Surrogate-model predictions

With surrogate HSE06, we obtain for a F–Al defect pair (FN–AlSi) in orthorhombic Si$_2$N$_2$O (No. 36) an E$_{bind}$ (neutral defects, positive = bound) of 3.37 eV.
Calculations on a N–Li defect pair (N$_\text{i}$–Li$_\text{i}$) in cubic C (No. 227) with ML-HSE06 yield an E$_{bind}$ (Li$_\text{i}^{+}$ + N$_\text{i}^{-}$ -> (Li$_\text{i}$–N$_\text{i}$)$^{0}$, positive = bound) of 3.64 eV.
Calculations on a B–Sc defect pair (B$_\text{i}$–Sc$_\text{B}$) in hexagonal BN with ML-estimated HSE06 yield an E$_{bind}$ (Sc$_\text{B}^{0}$ + B$_\text{i}^{0}$ -> (Sc$_\text{B}$–B$_\text{i}$)$^{0}$, positive = bound) of 1.93 eV.
With estimated HSE06, we obtain for a Ni–Ca defect pair (NiGa–CaGa) in ZB GaAs an E$_{bind}$ (Fermi energy at the valence band edge, positive = bound) of 0.21 eV.
Calculations on a H–Pt defect pair (H$_\text{i}$–Pt$_\text{Si}$) in zincblende SiGe (an ordered alloy) with ML-estimated HSE06 yield an E$_{bind}$ (Pt$_\text{Si}^{0}$ + H$_\text{i}^{-}$ -> (Pt$_\text{Si}$–H$_\text{i}$)$^{-}$, positive = bound) of 0.91 eV.
With ML-HSE06, we obtain for a N–N defect pair (NF–NF) in fluorite CaF$_2$ an E$_{bind}$ (neutral defects, positive = bound) of 3.36 eV.
With ML-estimated HSE06, we obtain for C on Zn's site next to K on Zn's site in zinc-blende ZnS an E$_{bind}$ (Fermi energy at the conduction band edge, positive = bound) of -0.01 eV.
Calculations on the complex formed by a vanadium interstitial defect and Si-site Fe in tetragonal ZrSiO$_4$ (No. 141) with ML-predicted HSE06 yield an E$_{bind}$ (Fe$_\text{Si}^{-}$ + vanadium$_\text{i}^{2+}$ -> (Fe$_\text{Si}$–vanadium$_\text{i}$)$^{+}$, positive = bound) of 1.59 eV.
Calculations on an O–C defect pair (O$_\text{i}$–C$_\text{Ga}$) in wurtzite GaN (No. 186) with ML-predicted HSE06 yield an E$_{bind}$ (C$_\text{Ga}^{+}$ + O$_\text{i}^{0}$ -> (C$_\text{Ga}$–O$_\text{i}$)$^{+}$, positive = bound) of 1.42 eV.
With surrogate HSE06, we obtain for a H–Zn defect pair (H$_\text{i}$–Zn$_\text{Mo}$) in molybdenite (MoS$_2$) (No. 194) an E$_{bind}$ (Fermi energy at the conduction band edge, positive = bound) of 0.79 eV.
With estimated HSE06, we obtain for a Mn–Sc defect pair (Mn$_\text{i}$–Sc$_\text{C}$) in 4H-SiC an E$_{bind}$ (Sc$_\text{C}^{0}$ + Mn$_\text{i}^{2+}$ -> (Sc$_\text{C}$–Mn$_\text{i}$)$^{2+}$, positive = bound) of 1.73 eV.
Calculations on a Sc–Al defect pair (ScSi–AlSi) in β-Si$_3$N$_4$ (No. 176) with ML-estimated HSE06 yield an E$_{bind}$ (neutral defects, positive = bound) of 0.38 eV.